# Values estimated by a neural network for materials that may not exist

Al3V3O [P-4m2], (112) surface; ML-r2SCAN meta-GGA; work function φ 4.1 eV